Rough figures, taken from calculations and perturbed at random

## titanium(IV) oxide [I4₁/amd], Pᵢ diffusion, anatase, net charge +5
approximate hybrid DFT (HSE06) results
migration barrier for 3D percolation: 2.55 eV

## BN [F-43m], Au migration by the interstitial mechanism, zinc-blende, charge +1
approximate hybrid DFT (HSE06) results
migration barrier for 3D percolation: 4.2 eV

## GaP [F-43m], Sn migration by the interstitial mechanism, zinc-blende, charge 0
approximate DFT (r2SCAN) results
migration barrier for 3D percolation: 1.51 eV